{"compound": "Ga2AlN3", "space_group": "Cmc21", "system": "(100) surface, from the bulk band edges", "method": "ML-HSE06 hybrid DFT", "ionization energy [eV]": 6.75}
{"compound": "SrTi(VO4)2", "space_group": "C2/c", "system": "(20-1) face, from the bulk band edges", "method": "ML-r2SCAN meta-GGA", "ionization energy [eV]": 8.23}